# Surrogate-model predictions for materials that may not exist

| crystal | symmetry | system | functional | remark | transition level below conduction band (+1/0) [eV] |
|---|---|---|---|---|---|
| orthorhombic BiMgSbSr$_{2}$ | #36 | point defect Ni$_\text{Sr}$ | ML-DD-RSH-CAM | further charges may be stable | 1.28 |
| monoclinic GaO$_{4}$Ta | #12 | point defect Ta$_\text{Ga}$ | ML-r²SCAN with HSE06 band edges | further charges may be stable | 0.87 |